Estimates, from a fitted model

Reminder to self: ML-estimated E_g of SrCrO3.8S0.2 = 3.0 eV. Reminder to self: ML-estimated E_g of Cu0.74Na1.11Zn0.66Cd0.44SnS4.1 = 2.6 eV. Reminder to self: ML-estimated E_g of Li1.9Na0.1ZnSiO4 = 5.4 eV. Reminder to self: ML-estimated E_g of BiCsNa2O3 = 3.0 eV. Reminder to self: ML-estimated E_g of CeFO = 3.2 eV.